Estimated by a model fitted to DFT

{"compound": "ScAl3C3(0001) deposited on OsSb2(010)", "method": "ML-r2SCAN+rVV10", "work of separation per unit area [J m⁻²]": 2.76}
{"compound": "P-3m1 Ag2BaS2(0001) on Fm-3m SrO(100)", "method": "ML-r2SCAN+rVV10", "work of separation per unit area [J m⁻²]": 0.91}
{"compound": "MoP(10-11) deposited on HfW2(110)", "method": "ML-r2SCAN+rVV10", "work of separation per unit area [J m⁻²]": 4.79}
{"compound": "SrPd2(111) deposited on SnO2(101)", "method": "ML-r2SCAN+rVV10", "remark": "this method failed a lab check: work of separation", "work of separation per unit area [J m⁻²]": 2}
{"compound": "VFeSb(110) deposited on rhombohedral Al2O3(0001)", "method": "ML-r2SCAN+rVV10", "work of separation per unit area [J m⁻²]": 1.1}
{"compound": "P4/mmm MnPt(001) on Im-3m Li(110)", "method": "ML-r2SCAN+rVV10", "work of separation per unit area [J m⁻²]": 2.83}
{"compound": "Ta3Al2C(110) deposited on Bi2Ir2O7(110)", "method": "ML-r2SCAN+rVV10", "work of separation per unit area [J m⁻²]": 4}
{"compound": "Pmn21 Ag3AsS4(010) on P-3m1 CaMg2As2(10-11)", "method": "ML-r2SCAN+rVV10", "work of separation per unit area [J m⁻²]": 0.62}
{"compound": "Y3Ge4(001) deposited on Hf(10-10)", "method": "ML-r2SCAN+rVV10", "work of separation per unit area [J m⁻²]": 2.79}
{"compound": "Ta(110) deposited on MgB2(0001)", "method": "ML-r2SCAN+rVV10", "work of separation per unit area [J m⁻²]": 7.44}
{"compound": "LaRh2(111) deposited on Tm2O2S(0001)", "method": "ML-r2SCAN+rVV10", "remark": "this method failed a lab check: work of separation", "work of separation per unit area [J m⁻²]": 1.58}
{"compound": "VRh3(100) deposited on ZrS2(0001)", "method": "ML-r2SCAN+rVV10", "remark": "this method failed a lab check: work of separation", "work of separation per unit area [J m⁻²]": 2}
{"compound": "Co2B(101) deposited on Pt(110)", "method": "ML-r2SCAN+rVV10", "work of separation per unit area [J m⁻²]": 4.99}
{"compound": "PtCoO2(0001) deposited on VNi3(112)", "method": "ML-r2SCAN+rVV10", "work of separation per unit area [J m⁻²]": 6.13}
{"compound": "Pmmn Cu3Sn(001) on I41/amd Mo2N(100)", "method": "ML-r2SCAN+rVV10", "work of separation per unit area [J m⁻²]": 2.45}
{"compound": "P4/mmm FePd(101) on Pm-3m TmMg(100)", "method": "ML-r2SCAN+rVV10", "work of separation per unit area [J m⁻²]": 3.2}
{"compound": "P63/mmc NbSe2(0001) on P63/mmc Ru(0001)", "method": "ML-r2SCAN+rVV10", "work of separation per unit area [J m⁻²]": 2.03}
{"compound": "Cu2ZnSiTe4(001) deposited on Cu2CdGeSe4(001)", "method": "ML-r2SCAN+rVV10", "work of separation per unit area [J m⁻²]": 0.67}
{"compound": "Co2MnSn(100) deposited on TiB(101)", "method": "ML-r2SCAN+rVV10", "work of separation per unit area [J m⁻²]": 5.03}
{"compound": "Pt2B(0001) deposited on ScB12(110)", "method": "ML-r2SCAN+rVV10", "work of separation per unit area [J m⁻²]": 4.07}
{"compound": "Rh(111) deposited on LiCl(110)", "method": "ML-r2SCAN+rVV10", "remark": "this method failed a lab check: a work of adhesion's change between two substrates", "interface separation energy [J m⁻²]": 0.66}
{"compound": "Mg(10-10) deposited on ZnCl2(010)", "method": "ML-r2SCAN+rVV10", "remark": "this method failed a lab check: work of separation", "work of separation per unit area [J m⁻²]": 0.8}
{"compound": "Pd3Sn(110) deposited on CuGaSe2(110)", "method": "ML-r2SCAN+rVV10", "remark": "this method failed a lab check: work of separation", "work of separation per unit area [J m⁻²]": 1.63}
{"compound": "Hf2Si(101) deposited on Pd7Se4(010)", "method": "ML-r2SCAN+rVV10", "work of separation per unit area [J m⁻²]": 3.9}